Estimates, from a fitted model

# ML-estimated heat conductivity [W/(m K)]; ML-estimated volume per atom [Å³ per atom]; ML-estimated formation enthalpy [eV per atom]
InAgI2: 0.40 32.8 -0.44
EuS3: 2.5 21.8 -1.37
Sr2Cd2As3: 1.6 26.3 -0.86
TbBiS2O: 1.9 21.2 -1.83
Tl2MnS2: 0.9 25.6 -0.59
ZnGeN1.7As0.3Yb0.02O0.03: 9 13.02 -0.32
ErAs4HO12: 3.5 12.72 -1.82
Ce3PtInS7: 1.1 23.1 -1.76